Estimated by a model fitted to DFT

monoclinic HfO2, Li_Hf substitution paired with a K interstitial / surrogate HSE06 (remark: shallow levels aren't counted) / ε(0/-2) − E_V 1.54 eV
bulk 2H-MoS2, complex of Mg in place of one Mo atom and Se in place of one S atom / ML-HSE06 (remark: shallow levels aren't counted) / ε(0/-1) above the valence band maximum 0.37 eV
wurtzite AlN (P63mc), 1NN complex of one Be atom in an interstitial position with the H interstitial / surrogate HSE06 (remark: shallow levels aren't counted) / transition level above valence band (+1/-1) 4.77 eV
MgO, +5 state of P in interstitial configuration, rock-salt / estimated r2SCAN / migration barrier 3.23 eV
diamond cubic Si (Fd-3m), nearest-neighbor pair of substitutional Pt on the Si sublattice and Ag at a Si site / surrogate HSE06 (remark: shallow levels aren't counted) / transition level above valence band (+1/0) 0.3 eV
β-Ga2O3, single Cl interstitial with the F_O substitutional defect as its nearest neighbour / ML-estimated HSE06 / binding energy (positive if they attract) (F_O(+1) + Cl_i(-1) → F_O–Cl_i(0)) 1.3 eV
WSe2 (P63/mmc), F atom at an interstitial site in the +1 charge state, bulk 2H / ML-estimated HSE06 / activation energy for migration 1.7 eV
α-Al2O3, interstitial copper beside germanium at an aluminum site / surrogate HSE06 (remark: shallow levels aren't counted) / transition level for +2/0 relative to the VBM 4.87 eV
GaP, mobile interstitial Sn, q = +2, zinc-blende / ML-estimated r2SCAN / energy barrier for diffusion (excluding formation) 1.35 eV
4H-SiC (P63mc), complex of substitutional scandium on the silicon sublattice and a lithium interstitial / ML-estimated HSE06 / binding energy (positive if they attract) (Sc_Si(-1) + Li_i(+1) → Sc_Si–Li_i(0)) 0.99 eV
SiO2 (P3221), I(O) diffusing via V(O) in charge state +3, α-quartz / ML-predicted r2SCAN / migration energy 3.76 eV
crystalline InGaZnO4, with Ga and Zn ordered in rows, single Si atom replacing In next to substitutional Sn on the Zn site / surrogate HSE06 (remark: shallow levels aren't counted) / thermodynamic +3/+2 level above the valence band 2.76 eV
beta-Si3N4, Sn on Si's site next to a vacancy of Si / estimated HSE06 / fixed-charge binding energy (q = -4) 0.65 eV
rutile TiO2, 1NN complex of Fe at a site normally held by Ti with substitutional Ga on the Ti site / ML-estimated HSE06 (remark: shallow levels aren't counted) / energy of the 0/-1 transition below the conduction band bottom 2.59 eV
In0.5Ga0.5As, with In and Ga in alternate (001) planes (the real alloy is mostly random), C at a site normally held by In immediately neighbouring Si substituting for Ga / ML-HSE06 / reaction energy gain for C_In(+1) + Si_Ga(+1) → C_In–Si_Ga(+2) -0.18 eV
m-ZrO2, In atom occupying a Zr site paired with W in place of one Zr atom / surrogate HSE06 / binding energy at E_F = the host's own trapped hole's level 0.01 eV